{"formula": "cubic Sc₃Ru₄Sn", "sg": "Im3̄m, no. 229", "xc": "ML-GGA-PBEsol", "resistivity at 300 K [μΩ cm]": 11.1}
{"formula": "tetragonal Sr₂CoTaO₆", "sg": "I4/mmm, no. 139", "xc": "ML-r2SCAN+U", "hole mass [m_e]": 1.76}
{"formula": "orthorhombic ScTaBC", "sg": "Cmcm, no. 63", "case": "C vacancy diffusion, path: the easiest", "xc": "ML-r2SCAN on a learned potential's paths", "migration barrier [eV]": 3.62}
{"formula": "cubic Th₆Mn₂₃", "sg": "Fm3̄m, no. 225", "xc": "ML-DFT-LDA", "bulk modulus [GPa]": 150}
{"formula": "Al–Hf–O glass (23.9 at.% Al, 13.4 at.% Hf and 62.7 at.% O)", "xc": "ML-r2SCAN+rVV10", "remark": "a learned potential made the glass", "Young's modulus [GPa]": 156}
{"formula": "orthorhombic Hf₂ZrBiSb₂", "sg": "Immm, no. 71", "xc": "ML-r²SCAN", "formation energy [eV per atom]": -0.53}
{"formula": "Ca₃Co gate on a-ZrO₂", "xc": "ML-r²SCAN", "remark": "a learned potential made the glass; this method failed a lab check", "effective work function [eV]": 3.55}
{"formula": "RuAl/α-Ga₂O₃ (0001) interface", "xc": "ML-r²SCAN", "interface energy [J/m²]": -0.24}
{"formula": "I-42d ZnGeP2(110) on Fm-3m CaF2(110), fit 3", "xc": "ML-r2SCAN+rVV10", "remark": "this method failed a lab check", "work of separation [J/m²]": 0.71}
{"formula": "tetragonal Mg₆Mn₂Fe₂O₁₃", "sg": "P4/mmm, no. 123", "xc": "ML-r²SCAN", "formation energy [eV per atom]": -2.45}
{"formula": "(100)-oriented orthorhombic F₂TeS₂ surface", "sg": "Cmc2₁, no. 36", "case": "from the bulk band edges", "xc": "ML-HSE", "ionization potential [eV]": 6.75}
{"formula": "orthorhombic In₂IrO₅", "sg": "Pmmn, no. 59", "xc": "ML-r²SCAN", "predicted band gap [eV]": 0.00}